A fitted model's guesses

With ML-r²SCAN+rVV10, we obtain for amorphous Si62Al26Y12 oxynitride with 39% N (remark: a learned potential made the glass) a mass density (ρ) of 3.19 g/cc.
Calculations on C7H11N3O3 (No. 2) with ML-r²SCAN+rVV10 yield a shear modulus of 6.8 GPa.
With ML-r²SCAN, we obtain for Ir2NiSc3 (No. 65) a bulk modulus B_0 of 156 GPa.
With ML-r²SCAN+rVV10, we obtain for hafnium lanthanum aluminum zirconium oxide glass (Hf0.42La0.27Al0.21Zr0.1O1.76) (remark: a learned potential made the glass) an elastic modulus (E) of 119 GPa.
With ML-r²SCAN, we obtain for amorphous Fe59Co25P16 (remark: a learned potential made the glass; the modulus is about 15% above a fully relaxed glass's) an elastic modulus (E) of 152 GPa.
With ML-r²SCAN+rVV10 with HSE06 band edges, we obtain for the In_{Li} defect in Li5PS (No. 194) (remark: further charges may be stable) a trap level E_t − E_v (0/-) of 2.04 eV.
Calculations on YTh3N5 (Cmcm) with ML-r²SCAN yield an electronic contribution to the dielectric constant of 8.6.
Calculations on Au2TlIn2 (P-3m1) with ML-r²SCAN yield an estimated bandgap energy of 0.00 eV.
With ML-r²SCAN, we obtain for B2Ba2ClHoO6 (No. 11) a shear modulus of 32.7 GPa.
Calculations on Mo(110) on SrO-ended SrTiO3(001) (cubic perovskite structure) with ML-r²SCAN+rVV10 (remark: this method failed a lab check) yield an interface separation energy of 1.05 J/m².
With ML-HSE06 with spin–orbit coupling, we obtain for In0.3125Ga0.6875P/In0.0625Al0.75Ga0.1875As on GaAs(001) (remark: this method failed a lab check) a valence band offset of In0.3125Ga0.6875P with respect to In0.0625Al0.75Ga0.1875As of -0.03 eV.
With ML-r²SCAN, we obtain for Cu2HgS2Se2Si (No. 5) an E_form of -0.42 eV/atom.